Output of a DFT surrogate for real and hypothetical materials.

* amorphous YSiScAlO<sub>x</sub> (Y:Si:Sc:Al = 50:22:15:13): ML-r2SCAN (remark: a learned potential made the glass) estimated band gap including tail states 4.40 eV
* amorphous Si89La11 oxynitride with 35% N: ML-r2SCAN (remark: a learned potential made the glass) estimated band gap including tail states 3.34 eV
* amorphous Ge–As–S (22 at.% Ge, 12 at.% As and 66 at.% S): ML-r2SCAN+D3 (remark: a learned potential made the glass) estimated bandgap energy with band tails omitted 2.39 eV
* amorphous Ti46Si27Ta27 oxide: ML-HSE06 (remark: a learned potential made the glass) estimated band gap including tail states 4.30 eV
* amorphous Si49Sb21Te30: ML-HSE06 (remark: a learned potential made the glass) estimated bandgap energy with band tails omitted 1.48 eV
* amorphous Si–As–Te–Se (29 at.% Si, 30 at.% As, 17 at.% Te and 24 at.% Se): ML-HSE06 (remark: a learned potential made the glass) estimated bandgap energy with band tails omitted 1.97 eV
* amorphous SrSiAlO<sub>x</sub> (Sr:Si:Al = 46:34:20): ML-r2SCAN (remark: a learned potential made the glass) estimated band gap including tail states 4.14 eV
* amorphous As–Sb–Te (22 at.% As, 14 at.% Sb and 64 at.% Te): ML-r2SCAN+D3 (remark: a learned potential made the glass) estimated bandgap energy with band tails omitted 0.93 eV
* amorphous La38Al37Si25 oxide: ML-HSE06 (remark: a learned potential made the glass) estimated band gap including tail states 5.49 eV
* amorphous As27Ga31Se42: ML-HSE06 (remark: a learned potential made the glass) estimated bandgap energy with band tails omitted 2.24 eV
* amorphous Ge–Si–Te (57 at.% Ge, 13 at.% Si and 30 at.% Te): ML-r2SCAN+D3 (remark: a learned potential made the glass) estimated bandgap energy with band tails omitted 1.14 eV
* amorphous Al–Sb–Se (6 at.% Al, 7 at.% Sb and 87 at.% Se): ML-HSE06 (remark: a learned potential made the glass) estimated bandgap energy with band tails omitted 1.91 eV
* amorphous Si-Ta-Mg-O-N (cation ratio Si:Ta:Mg = 76:21:3, N/(N+O) = 0.39): ML-r2SCAN (remark: a learned potential made the glass) estimated band gap including tail states 2.37 eV
* amorphous SiLaO<sub>x</sub> (Si:La = 63:37): ML-HSE06 (remark: a learned potential made the glass) estimated band gap including tail states 5.80 eV
* amorphous Y58Se33Al9 oxynitride with 30% N: ML-HSE06 (remark: a learned potential made the glass) estimated band gap including tail states 3.60 eV
* amorphous Ga–Ge–Te–S (25 at.% Ga, 16 at.% Ge, 40 at.% Te and 19 at.% S): ML-r2SCAN+D3 (remark: a learned potential made the glass) estimated bandgap energy with band tails omitted 1.35 eV